{"formula": "Hf6Pd7Al16", "sg": "Fm-3m", "xc": "ML-DFT (r2SCAN)", "reflectivity at 450 nm [%]": 53.3}
{"formula": "Ti3La6S14", "sg": "P3", "xc": "ML-DFT (r2SCAN)", "electron effective mass in the ab plane [m0]": 14.5}
{"formula": "NaSrTiNbO6", "sg": "P21", "xc": "ML-hybrid DFT (HSE06)", "predicted direct band gap [eV]": 3.83}
{"formula": "SrAg2O4", "sg": "I41/a", "case": "F_O defect", "xc": "ML-r2SCAN with HSE06 band edges", "remark": "further charges may be stable", "charge-state transition level (0/-) under the CBM [eV]": 0.43}